Estimates for ideal, clean interfaces

formula, method, remark, work of separation [J/m²]
cubic TiIr3(100) on top of cubic iron(110), ML-predicted r²SCAN+rVV10, -, 5.14
W(110) on LiYF4(112) (scheelite structure), ML-predicted r²SCAN+rVV10, this method failed a lab check: a work of adhesion's change between two substrates, 0.63
rock-salt magnesium oxide (100) on top of β-NaN3(11-20), ML-predicted r²SCAN+rVV10, -, 0.51
rhombohedral lanthanum aluminate (01-12) on top of orthorhombic Bi2TeO6(010), ML-predicted r²SCAN+rVV10, -, 1.92
P-6m2 MoC(10-10) on R-3 Zn2SiO4(11-20), ML-predicted r²SCAN+rVV10, this method failed a lab check: work of separation, 1.45
I4/mmm In(101) on Im-3m Na(100), ML-predicted r²SCAN+rVV10, -, 0.84
bcc vanadium(111) on top of hexagonal Ru7B3(0001), ML-predicted r²SCAN+rVV10, -, 6.19
Fm-3m Pt(111) on F-43m BeTe(110), ML-predicted r²SCAN+rVV10, this method failed a lab check: work of separation, 1.98
rhombohedral B13C2(01-12) on top of cubic YPd3(111), ML-predicted r²SCAN+rVV10, -, 3.55
cubic iridium(100) on top of cubic aluminum phosphide (100), ML-predicted r²SCAN+rVV10, this method failed a lab check: work of separation, 4.54
D03 LaMg3(100) on top of hexagonal Hf3Al3C5(0001), ML-predicted r²SCAN+rVV10, -, 1.98
Pm-3n V3Si(110) on F-43m BAs(110), ML-predicted r²SCAN+rVV10, this method failed a lab check: work of separation, 4.25
oP10-CrB4(100) on top of rhombohedral nickel subsulfide (10-11), ML-predicted r²SCAN+rVV10, -, 3.43
C15 ZrW2(110) on top of CsCl-type YbIn(100), ML-predicted r²SCAN+rVV10, -, 3.5
Pnma NiSi(011) on Pmmn TaNi3(001), ML-predicted r²SCAN+rVV10, -, 3.83
C15 LuIr2(100) on top of cubic TiRu(110), ML-predicted r²SCAN+rVV10, -, 4.4
P4/mmm BaNb7O9(001) on Fm-3m MgO(100), ML-predicted r²SCAN+rVV10, this method failed a lab check: work of separation, 1.76
tin selenide (010) [Cmcm] on top of orthorhombic strontium pyroniobate (010), ML-predicted r²SCAN+rVV10, -, 0.39
lead(001) on top of titanium monosilicide (001) (FeB type), ML-predicted r²SCAN+rVV10, "this method has passed no lab check, and failed one on pairs that react", 1.35
monoclinic bismuth vanadate (010) on top of orthorhombic magnesium silicon nitride (010), ML-predicted r²SCAN+rVV10, -, 2.13
bcc radium(110) on top of monoclinic niobium diarsenide (20-1), ML-predicted r²SCAN+rVV10, -, 1.81
tetragonal Hf5Te4(110) on top of tetragonal V8N(110), ML-predicted r²SCAN+rVV10, -, 2.35
Pa-3 PdSb2(110) on F-43m SiGe(110), ML-predicted r²SCAN+rVV10, this method failed a lab check: work of separation, 1.86
C15 PrMg2(111) on top of rhombohedral diyttrium carbide (0001), ML-predicted r²SCAN+rVV10, -, 1.75
P63/m Nb3Te4(10-10) on Fm-3m ZrC(100), ML-predicted r²SCAN+rVV10, -, 1.51
tetragonal niobium arsenide (001) on top of monoclinic zinc metavanadate (10-1), ML-predicted r²SCAN+rVV10, this method failed a lab check: work of separation, 2.65
P-3m1 SnSe2(0001) on P4mm PbTiO3(100), ML-predicted r²SCAN+rVV10, -, 0.4
rhombohedral bismuth ferrite (11-20) on top of cubic cesium chloride (110), ML-predicted r²SCAN+rVV10, -, 0.6
orthorhombic Cu3Sn(001) on top of tetragonal TaMoN(001), ML-predicted r²SCAN+rVV10, -, 1.28
cubic yttrium dodecaboride (110) on top of monoclinic bismuth oxide (010), ML-predicted r²SCAN+rVV10, this method failed a lab check: work of separation, 1.32
cubic scandium monoselenide (100) on top of orthorhombic silicon diselenide (010), ML-predicted r²SCAN+rVV10, this method failed a lab check: work of separation, 0.37
Cmcm La3TaO7(110) on Fd-3m Ge(111), ML-predicted r²SCAN+rVV10, -, 1.48